Surrogate-model predictions

| Compound | Space group | Case | Method | Remark | Result |
|---|---|---|---|---|---|
| monoclinic HfO2 | P2_1/c, #14 | Se on the O site paired with Cr at an interstitial site | ML-DFT-HSE06 | - | pair binding energy for Se_O^{×} + Cr_i^{•} → (Se_O–Cr_i)^{•} (positive means attraction) 0.47 eV |
| 4H-SiC | P63mc | F on Si's site next to interstitial F | ML-estimated DFT-HSE06 | shallow levels aren't counted | (0/-) thermodynamic transition level below the conduction band edge 0.51 eV |